Estimates, from a fitted model

Table. ML-estimated compression modulus [GPa].
Fe0.3Mn0.7 120
Fe0.2V0.8 180
Mn3O7 110
HBr3 7.5
Ni7Yb2 150
Cd4Ge2O9H2 80
Hf0.96Ti0.04 [P63/mmc] 110
HgY2O4 120
Ca0.003Mg0.001Zn0.976Fe0.011CO3 130
LaCaBO4 110
La0.75Ag0.25 33
Tb2HfSiO7 160
HoRh2Si10 140
HfMg3Te3S2 41
Fe4EuNaP4 [P4/mmm] 76
Co2Ga2Na2Si5O16 90
Dy0.96Sb0.98Si0.02 65
Tl3Be6ZrCaF21 33
Co3.6Ni0.4Ta2O9 180
Sc6S [Pmna] 66
B6N 220
NaAl0.65Fe0.35Si2O6 100
ZnTi2C 140
In1.94Sn0.06O3 180
AlK3H6 22
Ga6Sr5O14 90
Pd2Al10Ce 100
Nd4Co3O8 130
CaSe2S5 20
Si0.63Ce0.37Fe3 [Pm-3m] 140
Rb2SeS4 15
TmBi12Os4 80